We used a machine-learned model to estimate what the named method would give for every value below; these are not calculations or measurements. Some random noise has been added.

In the ML-predicted DFT-r2SCAN description of a layer of Y (0001) on a substrate of β-YF3-structured YF3 (010) with 10.8 atoms/nm² of Cr sandwiched between them (remark: not checked against measurements), the separation energy per unit area (after relaxation, impurity kept on the side that minimizes the energy) is about 0.8 J m-2.
Density functional theory with ML-predicted DFT-r2SCAN puts the relaxed work of adhesion for an interface holding 7.0e14 Mn atoms per square centimetre between Ag (111) and Fe2P-structured Pd2Si (10-11) (remark: not checked against measurements) at 1.8 J m-2.
At the ML-predicted DFT-r2SCAN level, the work of adhesion (energy per area to part the interface into relaxed surfaces, leaving the impurity where the energy is lower) for the interface between Sb (0001) and ruthenium diboride-structured RuB2 (110) containing 3.8 atoms of F per square nanometre (remark: not checked against measurements) is about 0.4 J m-2.
For reference, the ML-predicted DFT-r2SCAN impurity-modified work of separation for the Ni (001)/O-terminated delafossite-structured PtCoO2 (0001) junction incorporating C impurities at 1.0e15 cm⁻² (remark: not checked against measurements) is 1.7 J m-2.
The short answer is that the ML-predicted r²SCAN+rVV10 separation energy per unit area (after relaxation, impurity kept on the side that minimizes the energy) for the Rh (111)/delafossite-structured PdCoO2 (01-12) stack with 1.3e15 atoms/cm² of C between the layers (remark: this method has passed no lab check, and failed one on pairs that react) is 1.5 J m-2.
The value we adopt for the ML-predicted DFT-r2SCAN relaxed interfacial work of separation of an interface holding 1.2e15 Al atoms per square centimetre between Ir (001) and rock salt-structured NaF (001) (remark: not checked against measurements) is 0.4 J m-2.
